Properties predicted by machine learning for materials that may not exist (not simulated directly):

| Compound | Symmetry | Theory | Interband ε2 (1 eV) |
|---|---|---|---|
| Hf6InMg | P4/mmm | ML-r²SCAN | 46.6 |
| NiPdPt5Rh2 | C2/m, monoclinic | ML-r²SCAN | 69 |
| Mg2NiCu4Zn3 | P-4m2 | ML-r²SCAN | 32.4 |
| SnSbP | Cm | ML-r²SCAN | 32.3 |
| BaZr2Al | P63/mmc | ML-r²SCAN | 29.8 |
| Sr6Tm5Ir3Pd3Pt3 | P-1, triclinic | ML-r²SCAN | 29.3 |
| Lu4B3N4 | P-1 | ML-r²SCAN | 8.8 |
| Sc6SiTe3S2 | R-3m, rhombohedral | ML-r²SCAN | 8.6 |
| RhCoAs4 | P21/c, monoclinic | ML-r²SCAN | 9.1 |
| Pd8SnTe2 | C2/m, monoclinic | ML-r²SCAN | 36.6 |
| Sr2CoMoN | P4/mmm, tetragonal | ML-r²SCAN | 20.7 |
| LaGa3Sn2 | P-62m, hexagonal | ML-r²SCAN | 68 |
| Ti2Ni2Al | P42/mnm, tetragonal | ML-r²SCAN | 43.9 |
| La3Rh2Bi4 | C2/m, monoclinic | ML-r²SCAN+rVV10 | 25.3 |
| SrCrCoTc4Mo2P26 | P1 | ML-r²SCAN | 7.0 |
| InAlOCl | Pmmn, orthorhombic | ML-r²SCAN | 1.64 |